# Properties predicted by machine learning for real and hypothetical materials

1. triclinic Ni4Mo4O17(O2) (space group P1): ML-r²SCAN+U elastic constant C13 30 GPa
2. tetragonal CaPd2Sb2 (space group P4/nmm): ML-r²SCAN elastic constant C13 82 GPa
3. monoclinic CaLaB5O10 (space group P21/c): ML-r²SCAN elastic constant C13 82 GPa
4. monoclinic Y2CoTiO6 (space group P21/c): ML-r²SCAN+U elastic constant C13 130 GPa